# Values estimated by a neural network (not calculations)

ML-r²SCAN+rVV10 and r²SCAN gives monoclinic B₃SbSe₈ [No. 5] a maximum shear piezoelectric charge constant of 23.8 pC/N.
ML-r²SCAN gives tetragonal Zr₁₀AlMo₉C₁₅N₂ [No. 82] a Fermi-level density of states of 0.320 per eV per atom.
ML-r²SCAN shifted to the HSE06 gap predicts that orthorhombic Ba₂TiS₄ [No. 62] has a photon energy at which the direct absorption coefficient reaches 10 μm⁻¹ of 3.40 eV.
ML-r²SCAN gives cubic Co₄GeS₈ [No. 216] an ε_ion of 0.74.
ML-r²SCAN predicts that tetragonal ordered Mg₀.₅Cd₀.₅SiP₂ [No. 82] has a maximum thickness-mode electromechanical coupling coefficient k_t² of 0.16 %.
ML-r²SCAN predicts that tetragonal Mn₉Co₄Ga₁₁ [No. 87] has an electronic density of states N(EF) with SO coupling of 0.411 per eV per atom.
ML-r²SCAN predicts that Ir4GaB3 [Pmmm] has a volumetric mass density of 15.5 g/cm^3.
ML-r²SCAN gives Sc4TiGa5 [P4/mmm] a volume-specific absorption cross-section σ_abs/V of a small sphere in H₂O (400–700 nm) of 13.3 μm²/μm³.